Estimates for ideal, clean interfaces

Q: What does estimated r2SCAN+rVV10 give for Fm-3m Ba2MgWO6(100)/C2/m Al2O3(100)?
A: The work of separation is 1.9 J m⁻².

Q: What does estimated r2SCAN+rVV10 give for P63/mmc Ta2AlC(0001)/P42/nmc ZrO2(001) (remark: this method failed a lab check: work of separation)?
A: The work of separation is 2.8 J m⁻².

Q: What does estimated r2SCAN+rVV10 give for Pnma TiSi(001)/I4/mmm NbGa3(101)?
A: The work of separation is 3 J m⁻².

Task: estimate the estimated r2SCAN+rVV10 result for P-3m1 Nd2O2Se(01-11)/Fm-3m K2Se(110).
Answer: work of separation 0.5 J m⁻²